Approximate values from a learned model for possibly hypothetical materials.

When CaFe(PO4)2 (C2/m) is calculated with ML-r2SCAN+U, the gap slope with pressure is 16 meV/GPa.
We ran ML-DD-r2SCANH with spin-orbit coupling on K2HfCl8 (C2/m) and found that its excess of the least direct gap over the band gap by DD-r2SCANH is 0.025 eV.
When the Sc₄Hf₁₁NbN₁₆ (111) surface (P4/mmm) is calculated with ML-r2SCAN, the tensile surface stress averaged over directions is 2.28 N/m.
When TaN-terminated ditantalum nitride (11−21) (ε-Fe2N structure) with a lanthanum(001) overlayer is calculated with ML-r2SCAN+rVV10, the spacing is 2.52 Å.
When MnSc₂NbO₆ (P1) is calculated with ML-r2SCAN+U, the isochoric specific heat at 298 K is 0.582 J/(g K).
We ran ML-HSE06 on Cu₂MoTaO₆ (P1) and found that its estimated band gap with spin-orbit coupling is 1.35 eV.
We ran ML-r2SCAN on U₂Cu₄As₅ (I4/mmm) and found that its magnetisation is 0.067 T.
When Bi₂W₃O₁₀(HfO₃)₂ (C2/c) is calculated with ML-r2SCAN, the estimated least direct gap is 3.33 eV.